monolayer α-In2Se3 (octahedral In down) on Au(100)
functional: ML-r²SCAN+rVV10 with HSE06 band edges
remark: this method failed a lab check
electron injection barrier: -0.44 eV

Sr21Mo7Pb2O45 (space group R3)
functional: ML-r²SCAN+U
ε$_s$: 19.7